Values estimated by a neural network for known or invented materials:

When the (130) surface of Ba2OSe (Cmc21) (from the bulk band edges) is calculated with ML-hybrid DFT (HSE06), the IP is 4.12 eV.
We ran ML-hybrid DFT (HSE06) on a (20-1)-oriented surface of LaO2Zn (C2/m, monoclinic) (from the bulk band edges) and found that its IP is 4.63 eV.
We ran ML-hybrid DFT (HSE06) on a (130)-oriented surface of Ba6Cl2In2O12Pt (I-4, tetragonal) (from the bulk band edges) and found that its IP is 4.68 eV.
When a (010)-oriented surface of brownmillerite Fe2O5Sr2 (Ima2, orthorhombic) (from the bulk band edges) is calculated with ML-hybrid DFT (HSE06), the IP is 6.13 eV.
When a (010)-oriented surface of ORhScSe2 (P-1, triclinic) (from the bulk band edges) is calculated with ML-hybrid DFT (HSE06), the IP is 5.87 eV.
When a (100)-oriented surface of CaGe2Mn2Sr (P4/nmm, tetragonal) (from the bulk band edges) is calculated with ML-DFT (r2SCAN), the IP is 3.37 eV.
When a (103)-oriented surface of O6SnSrTi2 (I4mm, tetragonal) (from the bulk band edges) is calculated with ML-r2SCAN+U, the IP is 5.30 eV.
We ran ML-r2SCAN+rVV10 on the (001) surface of CaDy2Te4 (Cmcm) (from the bulk band edges) (remark: 4f levels left out) and found that its IP is 5.41 eV.
When a (20-3)-oriented surface of F6InMgZn (C2, monoclinic) (from the bulk band edges) is calculated with ML-hybrid DFT (HSE06), the IP is 7.12 eV.
When the (100) surface of Ru2Si3 (Pbcn) (from the bulk band edges) is calculated with ML-hybrid DFT (HSE06), the IP is 4.88 eV.
We ran ML-DFT (r2SCAN) on the (10-2) surface of InPO4·2H2O (P21/c) (from the bulk band edges) and found that its IP is 7.94 eV.
When a (010)-oriented surface of H4MgSr (Cmcm, orthorhombic) (from the bulk band edges) is calculated with ML-hybrid DFT (HSE06), the IP is 5.59 eV.
We ran ML-hybrid DFT (HSE06) on a (101)-oriented surface of BiFPbS2 (P4/nmm, tetragonal) (from the bulk band edges) and found that its IP is 5.37 eV.
When a (101)-oriented surface of K2Li(HfO3)(HHfO3)·2H2O (Pnma, orthorhombic) (from the bulk band edges) is calculated with ML-hybrid DFT (HSE06), the IP is 6.12 eV.
We ran ML-hybrid DFT (HSE06) on a (101)-oriented surface of BiLaMg6O9 (P-1, triclinic) (from the bulk band edges) and found that its IP is 4.66 eV.
When a (101)-oriented surface of AuS2Sc (Pnma, orthorhombic) (from the bulk band edges) is calculated with ML-hybrid DFT (HSE06), the IP is 6.15 eV.
When a (001)-oriented surface of zinc hexafluoroantimonate (P-1, triclinic) (from the bulk band edges) is calculated with ML-r2SCAN+U+rVV10, the IP is 11.30 eV.
When a (110)-oriented surface of BaMgS3Zn (Pmn2_1, orthorhombic) (from the bulk band edges) is calculated with ML-hybrid DFT (HSE06), the IP is 5.84 eV.
When a (10-1)-oriented surface of barium magnesium carbonate (P2_1/m, monoclinic) (from the bulk band edges) is calculated with ML-DFT (r2SCAN), the IP is 6.29 eV.
We ran ML-DFT (r2SCAN) on the (10-11) surface of YRhN2 (R-3m) (from the bulk band edges) and found that its IP is 3.01 eV.
We ran ML-DFT (r2SCAN) on a (110)-oriented surface of lutetium orthovanadate (I4_1/a, tetragonal) (from the bulk band edges) and found that its IP is 7.93 eV.
We ran ML-hybrid DFT (HSE06) on a (110)-oriented surface of K2O12SrV4 (P4/nbm, tetragonal) (from the bulk band edges) and found that its IP is 7.62 eV.
We ran ML-hybrid DFT (HSE06) on the (331) surface of Na2PtCl6 (Fm-3m) (from the bulk band edges) and found that its IP is 8.25 eV.
When a (001)-oriented surface of GeO2Sr (P4/n, tetragonal) (from the bulk band edges) is calculated with ML-DFT (r2SCAN), the IP is 4.17 eV.
We ran ML-r2SCAN+rVV10 on the (101) surface of YAsS3 (Pnma) (from the bulk band edges) and found that its IP is 5.44 eV.
We ran ML-r2SCAN+U on a (21-31)-oriented surface of CrO6TbTe (P-31c, trigonal) (from the bulk band edges) (remark: 4f levels left out) and found that its IP is 6.54 eV.
When a (311)-oriented surface of cubic cesium lithium molybdate (from the bulk band edges) is calculated with ML-DFT (r2SCAN), the IP is 7.18 eV.
When a (101)-oriented surface of AlLaS3 (Pnma, orthorhombic) (from the bulk band edges) is calculated with ML-hybrid DFT (HSE06), the IP is 6.44 eV.
When a (010)-oriented surface of Mg2OS (Cm, monoclinic) (from the bulk band edges) is calculated with ML-r2SCAN+rVV10, the IP is 5.91 eV.
When a (010)-oriented surface of C7H8FNO2S (P2_1/c, monoclinic) (from the bulk band edges) is calculated with ML-hybrid DFT (HSE06), the IP is 6.49 eV.
We ran ML-DFT (r2SCAN) on a (101)-oriented surface of Ba3FGaO4 (I4/mcm, tetragonal) (from the bulk band edges) and found that its IP is 4.92 eV.
We ran ML-hybrid DFT (HSE06) on a (101)-oriented surface of CaO2Zn (I-42d, tetragonal) (from the bulk band edges) and found that its IP is 5.01 eV.